Surrogate-model predictions

Crystal  Space group  Case  Functional  Result
diamond  -  W_C–V_C complex [0]  surrogate r2SCAN  migration enthalpy 8.36 eV
GeO2  P3121  Pt atom at an interstitial site with charge +1, α-quartz  ML-predicted r2SCAN  diffusion barrier 0.75 eV
TiO2  -  F_O with a neighbouring V_O in the +1 charge state, rutile  ML-predicted HSE06  migration barrier 2.09 eV
cubic BN  -  Cl substituting N and migrating via a N vacancy in the +1 charge state  ML-predicted r2SCAN  migration barrier 7.61 eV
rhombohedral LiTaO3  -  Mn in interstitial configuration [+2]  ML-predicted r2SCAN  migration barrier 1.54 eV
3C-SiC  -  Ru_Si bound to a nearest-neighbour Si vacancy with charge -2  ML-estimated r2SCAN  migration energy 3.93 eV
SrTiO3  -  Cd in interstitial configuration [+3], tetragonal  ML-r2SCAN  diffusion barrier 1.43 eV
Ga2O3  C2/m  Li_Ga + V_Ga complex with charge -5, β-phase  ML-r2SCAN  diffusion barrier 1.68 eV
InP  F-43m  Ga atom at an interstitial site with charge -1, zinc-blende  ML-predicted r2SCAN  diffusion barrier 1.03 eV
Al2O3  -  Ni_i in charge state +1, corundum  ML-r2SCAN  diffusion barrier 1.96 eV
BeO  P63mc  migration of interstitial hafnium, wurtzite, charge +2  ML-predicted r2SCAN  rate-limiting migration barrier 2.06 eV
ZnSe  F-43m  migration of interstitial W, zinc-blende, charge 0  ML-r2SCAN  kinetic barrier to long-range diffusion 0.95 eV